the manganese palladium silicide Mn₄PdSi (P4/mcc) was studied in ML-r2SCAN, where its bulk modulus of elasticity equals 105 GPa. the yttrium manganese cobalt arsenide YMn₁₀Co₂As₁₀ (P2₁2₁2) was studied in ML-r2SCAN, where its bulk modulus of elasticity equals 75 GPa.